Estimated by a model fitted to DFT

{"formula": "monoclinic zirconium dioxide", "case": "Li_Zr–Sc_Zr pair", "xc": "surrogate DFT-HSE06", "E_b (positive means attraction) for neutral pair from neutral constituents [eV]": 0.94}
{"formula": "monoclinic hafnia", "case": "S_O–Crᵢ pair", "xc": "estimated DFT-HSE06", "remark": "shallow levels aren't counted", "E_c − ε(-1/-2) [eV]": 0.28}
{"formula": "4H-silicon carbide", "case": "migration of the Cr_Si–V_Si pair, neutral charge state", "xc": "ML-estimated DFT-r2SCAN", "migration barrier [eV]": 5.22}